BiMg3LiTe2 (space group Pmn21), (010) surface; ML-DFT (r2SCAN); ionization potential 5.1 eV